Surrogate-model predictions

surrogate r2SCAN+rVV10 gives the dititanium nitride (110)/trinickel diselenide (10$\bar{1}$1) interface a work of interfacial separation of 3.6 J m⁻². surrogate r2SCAN+rVV10 predicts that Pb(111) on RuO2(101) (rutile structure) (remark: this method has passed no lab check, and failed one on pairs that react) has a work of separation (WoS) of 1.1 J m⁻². surrogate r2SCAN+rVV10 gives the fcc cobalt(100)/dihafnium silicide (001) interface a work of interfacial separation of 4.3 J m⁻². surrogate r2SCAN+rVV10 predicts that F-43m ScAuSn(110) on Pnnm In4Te3(010) has a work of interfacial separation of 1 J m⁻².